Machine-learning estimates, not calculations

compound  space group  system  theory  remark  result
cubic yttrium sesquioxide  Ia-3  F_i-C_O pair  ML-estimated HSE06  shallow levels aren't counted  transition level above valence band (+5/+3) 2.13 eV
2H-WSe2  P63/mmc  Li on W's site next to interstitial Fe  ML-HSE06  -  binding energy (positive if they attract) (Li_W(-1) + Fe_i(+2) → Li_W–Fe_i(+1)) 1.92 eV
zinc-blende indium monophosphide  -  Si_In-N_P pair  ML-estimated HSE06  -  binding energy (positive if they attract) (N_P(0) + Si_In(+1) → N_P–Si_In(+1)) -0.09 eV
diamond cubic elemental silicon  -  vanadium interstitial neighboring boron at a substitutional site  surrogate HSE06  -  binding energy (positive if they attract) (B_Si(-1) + vanadium_i(+1) → B_Si–vanadium_i(0)) 0.56 eV
InGaZnO4 (indium gallium zinc oxide)  P2/m  N_O-B_Ga pair, compositionally ordered alloy  ML-HSE06  -  binding energy (positive if they attract) (B_Ga(+1) + N_O(+4) → B_Ga–N_O(+5)) 1.6 eV
4H-carborundum  -  Ni_i-B_C pair  estimated HSE06  -  binding energy (positive if they attract) (Fermi level at the conduction band's bottom) 0.34 eV
diamond-cubic germanium  Fd-3m  N_i-Li_i pair  ML-HSE06  shallow levels aren't counted  transition level below conduction band (+1/0) 0.67 eV
GeO2 (germanium(IV) oxide)  P4_2/mnm  vacancy-assisted diffusion of substitutional strontium on germanium sites, rutile, charge state -6  surrogate HSE06  -  migration barrier 2.56 eV
wurtzite gallium mononitride  P6_3mc  Sb_Ga-C_Ga pair  ML-estimated HSE06  -  binding energy (positive if they attract) (Fermi level at the valence band's top) -0.52 eV
SnO (tin(II) oxide)  P4/nmm  As_i migration, tetragonal, charge state -1  surrogate r²SCAN  -  migration barrier 0.91 eV
rhombohedral LaAlO3  R-3c  vacancy of O next to interstitial C  estimated HSE06  shallow levels aren't counted  transition level above valence band (+2/+1) 3.2 eV
monoclinic hafnium(IV) oxide  P2_1/c  Mn_i-Ba_Hf pair  ML-estimated HSE06  -  binding energy (positive if they attract) (Ba_Hf(-2) + Mn_i(-1) → Ba_Hf–Mn_i(-3)) -0.07 eV
ZnO (zinc monoxide)  P6_3mc  Ru_i migration, wurtzite, charge state +4  ML-r²SCAN  -  migration barrier 1.42 eV
bixbyite In2O3  Ia-3  Hf on In's site next to interstitial C  estimated HSE06  -  binding energy (positive if they attract) (between neutral defects) 0.31 eV
HfSiO4 (hafnium(IV) silicate)  I4_1/amd  P_Si-Ga_Si pair  estimated HSE06  -  binding energy (positive if they attract) (Fermi level at the valence band's top) -0.19 eV
alpha-aluminum(III) oxide  R-3c  Ni_Al-F_O pair  surrogate HSE06  -  binding energy (positive if they attract) (F_O(+1) + Ni_Al(0) → F_O–Ni_Al(+1)) 0.27 eV
anatase (titanium(IV) oxide)  -  Na_i-Sr_Ti pair  surrogate HSE06  shallow levels aren't counted  transition level below conduction band (+2/+1) 2.87 eV
monoclinic zirconium(IV) oxide  -  Sn_Zr-C_O pair  ML-HSE06  shallow levels aren't counted  transition level below conduction band (+2/-2) 2.15 eV
diamond (carbon)  -  Sn_C-Ag_C pair  surrogate HSE06  -  binding energy (positive if they attract) (Ag_C(-1) + Sn_C(0) → Ag_C–Sn_C(-1)) 3.34 eV
zinc-blende gallium monoarsenide  F-43m  Ge_Ga-Ga_As pair  ML-estimated HSE06  shallow levels aren't counted  transition level above valence band (+1/0) 0.11 eV
gallium(III) antimonide-I  -  Hf_Ga-B_Ga pair  ML-HSE06  -  binding energy (positive if they attract) (B_Ga(0) + Hf_Ga(+1) → B_Ga–Hf_Ga(+1)) 0.05 eV
cubic scandium sesquioxide  -  V_Sc-C_O pair  ML-estimated HSE06  -  binding energy (positive if they attract) (C_O(0) + v_Sc(-3) → C_O–v_Sc(-3)) 0.83 eV
tetragonal SrTiO3  I4/mcm  F on O's site next to W on Sr's site  ML-estimated HSE06  shallow levels aren't counted  transition level above valence band (+4/+3) 2.15 eV
ordered Hf0.5Zr0.5O2  Pc  W_Hf-Al_Zr pair, compositionally ordered alloy  ML-predicted HSE06  shallow levels aren't counted  transition level above valence band (+1/0) 3.35 eV
wurtzite AlN  P63mc  Sc on Al's site next to Ta on Al's site  ML-estimated HSE06  shallow levels aren't counted  transition level above valence band (-1/-2) 5.46 eV
tetragonal rutile tin(IV) oxide  -  Li_i-Sc_Sn pair  ML-HSE06  -  binding energy (positive if they attract) (between neutral defects) 2.75 eV
ZnSe (zinc monoselenide)  F-43m  In_i migration, zinc-blende, charge state +3  ML-estimated r²SCAN  -  migration barrier 1.18 eV
hexagonal lanthanum sesquioxide  P-3m1  Ta_La-P_O pair  estimated HSE06  -  binding energy (positive if they attract) (P_O(+1) + Ta_La(+2) → P_O–Ta_La(+3)) 0.86 eV
β-trisilicon tetranitride  -  Te_N-I_N pair  ML-estimated HSE06  -  binding energy (positive if they attract) (between neutral defects) 0.57 eV
BAs (boron monoarsenide)  F-43m  Cu_i migration, zinc-blende, charge state 0  ML-HSE06  -  migration barrier 1.01 eV
cuprite red copper oxide  -  Te_O-Ca_Cu pair  estimated HSE06  -  binding energy (positive if they attract) (Ca_Cu(+1) + Te_O(0) → Ca_Cu–Te_O(+1)) 0.29 eV
Ga2O3 (gallium sesquioxide)  C2/m  W_i migration, β-phase, charge state +2  ML-estimated HSE06  -  migration barrier 1.33 eV